Within ML-r2SCAN, orthorhombic Na$_{2}$GeBrF$_{3}$ in Amm2, no. 38 is found to have a m$_{e}$* of 0.8 m_0.

Within ML-r²SCAN+rVV10 with HSE06 band edges, a Pm-3m PrHg(110)/Pnma CaSc$_{2}$O$_{4}$(100) stack (remark: this method failed a lab check; 4f levels left out) is found to have an electron Schottky barrier of 1.0 eV.

Within ML-HSE06 + spin-orbit coupling, In0.4375Al0.5625As/AlAs0.4375Sb0.5625 on InP(110) (remark: this method failed a lab check) is found to have a conduction band offset ΔE$_{c}$ (positive if lower in In$_{0.4375}$Al$_{0.5625}$As) of 0.3 eV.

amorphous silicon boron tungsten oxynitride (Si$_{0.63}$B$_{0.29}$W$_{0.08}$O$_{0.561}$N$_{0.916}$) was studied in ML-r²SCAN+rVV10 (remark: a learned potential made the glass), where its formation energy equals -1.6 eV/atom.

The (31-1) surface of In23K2As12P11 in Cm was studied in ML-r2SCAN, where its surface energy per unit area equals 0.6 J m⁻².

rhombohedral K$_{4}$YAc$_{3}$O$_{8}$ in R-3m, no. 166 was studied in ML-r2SCAN, where its m$_{e}$* equals 0.5 m_0.

tetragonal Sm$_{3}$Ge$_{6}$N$_{11}$ in P4bm, no. 100 was studied in ML-r2SCAN, where its total (electronic + ionic) dielectric constant equals 16.

Within ML-r2SCAN, PtSr/Al$_{2}$O$_{3}$ (remark: a learned potential made the glass) is found to have an unrelaxed work of separation of 1.8 J m⁻².

Within ML-r²SCAN+U and HSE06, La3AgO6 in P2/m is found to have an optical permittivity ε$_{opt}$ of 4.7.

monoclinic CaFe$_{3}$F$_{9}$ in P2$_{1}$/m, no. 11 was studied in ML-r²SCAN+U and HSE06, where its total (electronic + ionic) dielectric constant equals 8.

a (110)-oriented orthorhombic Zn$_{4}$Te$_{3}$S surface in Pmc2$_{1}$, no. 26 was studied in ML-r²SCAN+rVV10, where its IP equals 5.6 eV.

Within ML-r2SCAN, a (105)-oriented tetragonal La$_{2}$Ti$_{8}$Si$_{5}$ surface in I4$_{1}$/amd, no. 141 is found to have an adsorption energy E$_{ads}$ of O at the r2SCAN level of -3.7 eV.

a Pm-3m ScRh$_{3}$(110)/I4$_{1}$/amd TiO$_{2}$(112) stack, lattice match 2 was studied in ML-r²SCAN+rVV10 (remark: this method failed a lab check), where its ideal work of separation (W$_{sep}$) equals 1.9 J m⁻².

Within ML-r²SCAN+rVV10, a (11-1)-oriented monoclinic PuZn$_{2}$CdH$_{2}$Cl$_{12}$ surface in Pc, no. 7 is found to have a surface energy per unit area of 0.2 J m⁻².

orthorhombic Fr$_{2}$Be$_{3}$S$_{4}$ in Ibam, no. 72 was studied in ML-r²SCAN+rVV10, where its shear modulus equals 24 GPa.

amorphous Se$_{0.63}$Ge$_{0.2}$As$_{0.17}$ was studied in ML-r2SCAN (remark: a learned potential made the glass), where its static dielectric constant equals 9.